Surrogate-model predictions

## MgPd(111) grown on Sn2S3(001)
ML-estimated r2SCAN+rVV10 results
remark: this method failed a lab check: work of separation
interface separation energy: 1.45 J m⁻²

## Cu2SiS3(010) grown on InGaAs2(100) [zincblende (110)]
ML-estimated r2SCAN+rVV10 results
interface separation energy: 0.48 J m⁻²

## Pm-3m YPt3(111) on P63/mmc Hf(0001)
ML-estimated r2SCAN+rVV10 results
interface separation energy: 4.58 J m⁻²

## P6/mmm HfB2(10-11) on P6/mmm TaB2(10-11)
ML-estimated r2SCAN+rVV10 results
interface separation energy: 5.51 J m⁻²